Estimated by a model fitted to DFT

Ce(001) in contact with YOF(0001) by ML-r2SCAN+rVV10 (remark: this method failed a lab check: a work of adhesion's change between two substrates) => ideal work of separation (W_sep) 0.8 J m⁻²
Cmce Ga(111)/Fm3̄m Ir(111) interface by ML-r2SCAN+rVV10 => separation work 3.8 J m⁻²
Pbam Ca₂SnO₄(101)/Pmc2₁ ScAlN₂(110) [wurtzite (10-10)] interface by ML-r2SCAN+rVV10 => separation work 1.5 J m⁻²
P6₃/mmc Tl(101̄0)/Pnma NiSi(011) interface by ML-r2SCAN+rVV10 => separation work 1.5 J m⁻²
P6̄m2 NbN(101̄2)/P6₃/mmc AlTi₄N₃(0001) interface by ML-r2SCAN+rVV10 => separation work 4.5 J m⁻²
Ibam V₆Si₅(011)/I4₁/amd Sn(101) interface by ML-r2SCAN+rVV10 => separation work 2.1 J m⁻²
P63/mmc Ti(10-10) on C2/m As2Te3(001) by ML-r2SCAN+rVV10 (remark: this method failed a lab check: work of separation) => separation work 3.6 J m⁻²
I4₁/amd Sn(100)/P6̄m2 TaN(101̄0) interface by ML-r2SCAN+rVV10 => separation work 1 J m⁻²
Sb(0001) in contact with CaWO₄(112) by ML-r2SCAN+rVV10 (remark: this method failed a lab check: a work of adhesion's change between two substrates) => ideal work of separation (W_sep) 0.3 J m⁻²
Pm3̄n W(100)/Im3̄m Mo(110) interface by ML-r2SCAN+rVV10 => separation work 5.9 J m⁻²
Fd-3m HfMo2(110) on Fm-3m CoSi2(110) by ML-r2SCAN+rVV10 => separation work 5.1 J m⁻²
Pnma SrRuO3(010) on Fm-3m VN(100) by ML-r2SCAN+rVV10 => separation work 4.2 J m⁻²
Fm3̄m Fe₃Al(100)/I4/mmm Bi₂O₂Se(103) interface by ML-r2SCAN+rVV10 (remark: this method failed a lab check: work of separation) => separation work 2 J m⁻²
P21/c MoO2(100) on Pnma NdGaO3(110) by ML-r2SCAN+rVV10 (remark: this method failed a lab check: work of separation) => separation work 1.8 J m⁻²
I4/mcm Ta2Ni(211) on I41/amd Mo2N(101) by ML-r2SCAN+rVV10 => separation work 5.8 J m⁻²
P63/mmc Ho(10-10) on Fm-3m Ir(111) by ML-r2SCAN+rVV10 => separation work 4.8 J m⁻²